Surrogate-model predictions (not simulated directly):

ML-r2SCAN with HSE06 band edges run on orthorhombic silver aluminium oxide, H interstitial (H_i) (remark: further charges may be stable) finished: transition level ε(+/0) measured from the VBM = 2.35 eV
ML-DD-RSH-CAM run on TiPbO3 [P21/m], Al at the Ti position (Al_Ti) (remark: further charges may be stable) finished: transition level ε(+/0) measured from the VBM = 0.87 eV
ML-HSE06 run on manganese(IV) oxide (MnO2) [P-3m1], H interstitial (H_i) (remark: further charges may be stable) finished: transition level ε(+/0) measured from the VBM = 2.33 eV
ML-r2SCAN with HSE06 band edges run on Ge(SeO3)2 [P21/c], Te at the O position (Te_O) (remark: further charges may be stable) finished: transition level ε(+/0) measured from the VBM = 2.12 eV
ML-HSE06 run on La2Pd2O5 [P42/m], interstitial H (remark: further charges may be stable) finished: transition level ε(+/0) measured from the VBM = 2.27 eV
ML-HSE06 run on Zn3Po2S [Cc], Po-on-Zn antisite defect (Po_Zn) (remark: further charges may be stable) finished: transition level ε(+/0) measured from the VBM = 0.46 eV
ML-HSE06 run on BaMgCdSb2 [Pnma], Sb-on-Cd antisite defect (Sb_Cd) (remark: further charges may be stable) finished: transition level ε(+/0) measured from the VBM = 0.50 eV
ML-r2SCAN with HSE06 band edges run on Cs2Ga2Sb2O7 [P-3m1], Ga-on-Cs antisite defect (Ga_Cs) (remark: further charges may be stable) finished: transition level ε(+/0) measured from the VBM = 1.90 eV
ML-DD-RSH-CAM run on K2RbCa3Cl9 [P21], native Cl interstitial (Cl_i) (remark: further charges may be stable) finished: transition level ε(+/0) measured from the VBM = 2.88 eV
ML-DD-RSH-CAM run on In4SeS3 [Pmn21], Zr at the Se position (Zr_Se) (remark: further charges may be stable) finished: transition level ε(+/0) measured from the VBM = 1.19 eV
ML-r2SCAN with HSE06 band edges run on InGaO3 [R-3], H interstitial (H_i) (remark: further charges may be stable) finished: transition level ε(+/0) measured from the VBM = 3.40 eV
ML-DD-RSH-CAM run on RbTmO2 [R-3m], Zr at the Tm position (Zr_Tm) (remark: further charges may be stable; 4f levels left out) finished: transition level ε(+/0) measured from the VBM = 6.16 eV
ML-HSE06 run on zinc silicon diphosphide (ZnSiP2) [Pna21], P-on-Si antisite defect (P_Si) (remark: further charges may be stable) finished: transition level ε(+/0) measured from the VBM = 1.72 eV
ML-r2SCAN with HSE06 band edges run on TiSnO4 [I41md], In at the Sn position (In_Sn) (remark: further charges may be stable) finished: transition level ε(+/0) measured from the VBM = 0.23 eV
ML-DD-RSH-CAM run on lanthanum oxysulphate (La2O2(SO4)) [C2/c], F at the O position (F_O) (remark: further charges may be stable) finished: transition level ε(+/0) measured from the VBM = 7.20 eV
ML-HSE06 run on Fr6ScSb3 [P21/m], C at the Sb position (C_Sb) (remark: further charges may be stable) finished: transition level ε(+/0) measured from the VBM = 0.44 eV
ML-r2SCAN with HSE06 band edges run on Ca4GeTe5 [R-3m], vacancy on the Ge sublattice (V_Ge) (remark: further charges may be stable) finished: transition level ε(+/0) measured from the VBM = 0.13 eV
ML-r2SCAN+rVV10 with HSE06 band edges run on VO(PO4) [P4/n], Fe on V's site (remark: further charges may be stable) finished: transition level ε(+/0) measured from the VBM = 0.56 eV
ML-r2SCAN with HSE06 band edges run on zinc monoxide (ZnO) [Fm-3m], F at the O position (F_O) (remark: further charges may be stable) finished: transition level ε(+/0) measured from the VBM = 2.62 eV
ML-DD-RSH-CAM run on K3NbSe4 [Pnma], H interstitial (H_i) (remark: further charges may be stable) finished: transition level ε(+/0) measured from the VBM = 1.97 eV
ML-DD-RSH-CAM run on Na8Al4Ta3NbO20 [P21/m], interstitial O (remark: further charges may be stable) finished: transition level ε(+/0) measured from the VBM = 2.11 eV
ML-r2SCAN with HSE06 band edges run on Ca3SnO [Pm-3m], F at the O position (F_O) (remark: further charges may be stable) finished: transition level ε(+/0) measured from the VBM = 0.29 eV
ML-r2SCAN with HSE06 band edges run on yttrium sesquioxide (Y2O3) [P-421c], H interstitial (H_i) (remark: further charges may be stable) finished: transition level ε(+/0) measured from the VBM = 3.53 eV
ML-DD-RSH-CAM run on CaSnTe2 [Pm], Te on Sn's site (remark: further charges may be stable) finished: transition level ε(+/0) measured from the VBM = 0.03 eV